Crystal & Symmetry & System & Functional & Remark & Result \\
\hline
Pt$_{2}$GeAg & No. 187 & (11$\bar{2}$0) face & an ML model of the study of adsorption in HSE06 (starting from r2SCAN's structures) & - & HSE06 ΔE$_{ads}$(H) -0.56 eV \\
a-SiO$_{2}$/a-HfO$_{2}$ (oxide layer: 50% La + 50% Li) & - & - & ML-r2SCAN meta-GGA & a learned potential made the glass; this method failed a lab check; the HfO2 is largely crystalline & threshold voltage shift ΔV$_{th}$ -0.793 V \\
Ni$_{2}$InO$_{2}$(BO$_{3}$) & No. 55 & - & ML-r2SCAN+U & - & formation enthalpy -1.85 eV atom⁻¹ \\
a-SiO$_{2}$/a-HfO$_{2}$ (oxide layer: 75% Ca + 25% Lu) & - & - & ML-r2SCAN meta-GGA & a learned potential made the glass; this method failed a lab check; the HfO2 is largely crystalline & threshold voltage shift ΔV$_{th}$ -0.737 V \\
Rh(111) coating on corundum-type Al$_{2}$O$_{3}$(0001) & - & - & ML-r2SCAN+rVV10 with HSE06 band edges & - & Schottky barrier Φ$_{n}$ 5.66 eV \\
interface between WNi$_{4}$ and 4H-SiC(0001) & - & - & ML-r2SCAN with HSE06 band edges & this method failed a lab check & Schottky barrier Φ$_{n}$ 1.52 eV \\
CaLa4As5 & Immm & (010) surface & ML-r2SCAN meta-GGA & - & surface energy γ 0.61 J m-2 \\
Zr$_{3}$Nb$_{2}$CrCoRh & No. 10 & - & ML-DFT (PBEsol) & - & rigidity modulus 56 GPa \\